Estimated by a model fitted to DFT

surrogate hybrid DFT (HSE06) run on CdTe (F-43m), B migration by the interstitial mechanism, zinc-blende, charge -1 finished: migration barrier = 0.9 eV
ML-DFT (r2SCAN) run on rutile SnO2 (P42/mnm, No. 136), Sn-vacancy-assisted migration of Sn-site Sb, triply negative finished: migration barrier = 2.89 eV
surrogate DFT (r2SCAN) run on GeO2 (P42/mnm), Br migration by the interstitial mechanism, rutile, charge -1 finished: migration barrier = 0.44 eV
ML-DFT (r2SCAN) run on zircon-type ZrSiO4 (I41/amd, No. 141), interstitial C (C(i)) diffusion, doubly negative finished: migration barrier = 1.33 eV
ML-hybrid DFT (HSE06) run on tetragonal SrTiO3 (I4/mcm, No. 140), interstitial W (W(i)) diffusion, doubly positive finished: migration barrier = 1.91 eV
estimated DFT (r2SCAN) run on monoclinic HfO2 (P21/c, No. 14), interstitial Ru (Ru(i)) diffusion, singly positive finished: migration barrier = 3.11 eV
surrogate DFT (r2SCAN) run on N1 Ti1, N-vacancy-assisted migration of N-site Al finished: migration barrier = 4.07 eV
estimated DFT (r2SCAN) run on Ge, interstitial Br (Br(i)) diffusion, singly negative finished: migration barrier = 1.09 eV
ML-estimated DFT (r2SCAN) run on In1 P1, interstitial Bi (Bi(i)) diffusion, triply positive finished: migration barrier = 1.43 eV
surrogate hybrid DFT (HSE06) run on 4H-SiC (P63mc, No. 186), Si-vacancy-assisted migration of Si-site Mg, doubly positive finished: migration barrier = 4.63 eV
ML-predicted hybrid DFT (HSE06) run on anatase TiO2 (I41/amd, No. 141), interstitial Zn (Zn(i)) diffusion, net charge 0 finished: migration barrier = 0.87 eV
estimated DFT (r2SCAN) run on ordered crystalline InGaZnO4 (P2/m, No. 10), interstitial Re (Re(i)) diffusion, doubly positive finished: migration barrier = 1.2 eV
ML-predicted hybrid DFT (HSE06) run on Si3N4 (P63/m), I migration by the interstitial mechanism, β-phase, charge -1 finished: migration barrier = 0.14 eV
ML-DFT (r2SCAN) run on bulk 2H-WSe2 (P63/mmc, No. 194), interstitial B (B(i)) diffusion, singly positive finished: migration barrier = 1.04 eV
estimated DFT (r2SCAN) run on bulk 2H-MoS2 (P63/mmc, No. 194), interstitial Sc (Sc(i)) diffusion, triply positive finished: migration barrier = 1.3 eV
ML-DFT (r2SCAN) run on cuprite Cu2O (Pn-3m, No. 224), interstitial Bi (Bi(i)) diffusion, singly positive finished: migration barrier = 0.52 eV
ML-estimated DFT (r2SCAN) run on Y3Al5O12 (Ia-3d), La migration by the interstitial mechanism, garnet, charge +3 finished: migration barrier = 1.69 eV
ML-predicted DFT (r2SCAN) run on orthorhombic YF3 (Pnma, No. 62), interstitial Fe (Fe(i)) diffusion, doubly positive finished: migration barrier = 1.61 eV
ML-predicted DFT (r2SCAN) run on orthorhombic NiSi (Pnma, No. 62), interstitial F (F(i)) diffusion finished: migration barrier = 0.51 eV
ML-estimated hybrid DFT (HSE06) run on Ga1 N1, interstitial O (O(i)) diffusion, doubly positive finished: migration barrier = 2.32 eV
ML-estimated DFT (r2SCAN) run on wurtzite BeO (P63mc, No. 186), Be-vacancy-assisted migration of Be-site Ti, doubly negative finished: migration barrier = 2.29 eV
ML-estimated hybrid DFT (HSE06) run on zincblende BN (F-43m, No. 216), interstitial Ru (Ru(i)) diffusion, net charge 0 finished: migration barrier = 1.72 eV
ML-estimated hybrid DFT (HSE06) run on WS2 (P63/mmc), In migration by the interstitial mechanism, bulk 2H, charge +1 finished: migration barrier = 1.36 eV
estimated DFT (r2SCAN) run on rhombohedral YOF (R-3m, No. 166), interstitial vanadium diffusion, net charge +5 finished: migration barrier = 2.25 eV
estimated hybrid DFT (HSE06) run on corundum Al2O3 (R-3c, No. 167), interstitial Co (Co(i)) diffusion, doubly positive finished: migration barrier = 3.1 eV
ML-DFT (r2SCAN) run on bixbyite In2O3 (Ia-3, No. 206), interstitial Ga (Ga(i)) diffusion, triply positive finished: migration barrier = 1.05 eV
surrogate hybrid DFT (HSE06) run on hexagonal La2O3 (P-3m1, No. 164), interstitial Ni (Ni(i)) diffusion, singly positive finished: migration barrier = 0.76 eV
ML-predicted hybrid DFT (HSE06) run on GaP (F-43m), Ta migration by the vacancy mechanism, zinc-blende, on Ga's site, paired with a vacancy of Ga, charge -1 finished: migration barrier = 2.22 eV
ML-estimated DFT (r2SCAN) run on Se1 Zn1, interstitial W (W(i)) diffusion, singly positive finished: migration barrier = 0.97 eV
ML-DFT (r2SCAN) run on bixbyite Y2O3 (Ia-3, No. 206), interstitial Au (Au(i)) diffusion, triply positive finished: migration barrier = 1.41 eV
ML-predicted hybrid DFT (HSE06) run on zincblende ZnS (F-43m, No. 216), interstitial Sn (Sn(i)) diffusion, singly positive finished: migration barrier = 0.85 eV
surrogate DFT (r2SCAN) run on GaAs (F-43m), Ni migration by the interstitial mechanism, zinc-blende, charge +2 finished: migration barrier = 0.6 eV